{"compound": "Na3Fe3TiO8", "space_group": "P2/m", "method": "ML-r²SCAN+U shifted to the HSE06 gap", "birefringence at 589 nm": 0.24}